Mg$_2$CdTeP$_8$ [P6$_3$/mmc]
functional: ML-r²SCAN+rVV10
directionally averaged lattice thermal conductivity κ$_l$ at 300 K for a monoisotopic composition (Peierls–Boltzmann equation, r2SCAN): 3.1 W m-1 K-1